These calculated values have been blurred a little, so none is exact

approximate HSE06 run on alpha-quartz SiO2 (P3221), B on Si's site next to Ga on Si's site (remark: the host may rearrange around B_Si–Ga_Si(0)) finished: 0/-1 level, VBM-referenced = 1.91 eV
approximate HSE06 run on wurtzite AlN, B-on-Al substitution in the first coordination shell of Sc on the Al sublattice finished: ε(0/-1) − E_V = 5.32 eV
approximate HSE06 run on HfZrO4 (Pc), V_O vacancy paired with a V_Zr vacancy, an ordered alloy (remark: the host may rearrange around v_O–v_Zr(0); v_Zr(0) can rearrange into a lower defect; the host may rearrange around v_Zr(0); v_Zr can rearrange into a lower defect) finished: binding energy of the neutral pair = 6.44 eV
approximate r2SCAN run on GeO2, Zr_int, q = +2, α-quartz (remark: At the highest saddle the closed shell isn't the lowest electronic state) finished: diffusion barrier (along [0 0 1]) = 2.42 eV
approximate HSE06 run on m-HfO2, Sr-on-Hf substitution adjacent to a single W atom replacing Hf finished: -1/-2 charge-state transition energy above the VBM = 3.98 eV
approximate HSE06 run on wurtzite GaN (P63mc), Li substituting for Ga as a nearest neighbour of the F interstitial (remark: Li_Ga–F_i(+1) can rearrange into a lower defect; Li_Ga–F_i can rearrange into a lower defect; F_i can rearrange into a lower defect) finished: binding energy for Li_Ga(0) + F_i(+1) → Li_Ga–F_i(+1) = 1.98 eV
approximate HSE06 run on anatase TiO2, La_Ti-V_Ti pair in the -5 charge state finished: kinetic barrier to long-range diffusion (along [1 0 0]) = 2.38 eV
approximate HSE06 run on sinoite (Si2N2O), O on N's site next to a vacancy of N finished: thermodynamic +2/0 level above the valence band = 2.17 eV
approximate HSE06 run on α-Al2O3 (R-3c), Hf substituting for Al next to a Zr atom occupying an Al site finished: ε(+1/0) measured down from the conduction band edge = 2.67 eV
approximate HSE06 run on diamond cubic Si (Fd-3m), Sb-on-Si substitution as a nearest neighbour of Au at a site normally held by Si finished: pair binding energy (Au_Si(-1) + Sb_Si(+1) → Au_Si–Sb_Si(0)) = 0.18 eV
approximate HSE06 run on ZnO (P63mc), Al migration by the vacancy mechanism, wurtzite, on Zn's site, paired with a vacancy of Zn, charge -1 finished: migration enthalpy (within the (0 0 1) plane) = 2.23 eV
approximate HSE06 run on cubic BN, complex of Si replacing a B atom and an extra, interstitial H atom finished: depth of the +2/0 level below the CBM = 3.4 eV
approximate HSE06 run on 2H-MoS2 (P63/mmc), vacancy left by a missing S atom and a vacancy left by a missing S atom on neighbouring sites finished: fixed-charge binding energy for v_S(-1) + v_S(0) → v_S–v_S(-1) = 0.01 eV
approximate HSE06 run on SiC, As on the Si site paired with a Si vacancy, q = -2, 4H, unpaired electrons: 1 finished: activation energy for migration (within the (0 0 1) plane) = 3.12 eV
approximate r2SCAN run on rutile SnO2, Ta_Sn–V_Sn pair carrying total charge -3 finished: hopping barrier for long-range diffusion (along [0 0 1]) = 3.68 eV
approximate HSE06 run on bixbyite In2O3, Mg_In-V_In pair (remark: Mg_In–v_In(+2) can rearrange into a lower defect; the host may rearrange around Mg_In–v_In(+2); v_In(+2) can rearrange into a lower defect; the host may rearrange around v_In(+2)) finished: binding energy of the pair in charge state +2 = 0.97 eV
approximate r2SCAN run on ZrO2, +4 state of C_int, monoclinic finished: energy barrier for diffusion (excluding formation) (along [0 0 1]) = 0.7 eV
approximate HSE06 run on zinc-blende AlAs, missing aluminum atom (remark: v_Al can rearrange into a lower defect) finished: ε(-2/-3) − E_V = 1.81 eV
approximate HSE06 run on bixbyite Y2O3, nearest-neighbor pair of F on the O site and substitutional Ca on the Y sublattice finished: pair binding energy (Ca_Y(-1) + F_O(-1) → Ca_Y–F_O(-2)) = -0.36 eV
approximate r2SCAN run on InP (F-43m), interstitially diffusing Zr in charge state +4, zinc-blende finished: rate-limiting migration barrier (in all three dimensions) = 2.36 eV
approximate r2SCAN run on zinc-blende ZnSe, Ti on interstitial sites in charge state +2, unpaired electrons: 2 (remark: The search reached its limit of time before it had tried every likely hop, so a lower path is likelier than usual) finished: diffusion barrier (in all three dimensions) = 1.39 eV
approximate HSE06 run on β-Ga2O3, Li atom occupying a Ga site finished: -1/-2 level relative to the VBM = 1.4 eV
approximate HSE06 run on β-Si3N4 (P63/m), O interstitial as a nearest neighbour of the C_N substitutional defect finished: transition level above valence band (0/-1) = 1.04 eV
approximate HSE06 run on cubic GaAs, vacancy left by a missing As atom and the V_Ga defect on neighbouring sites finished: transition level above valence band (0/-2) = 1.1 eV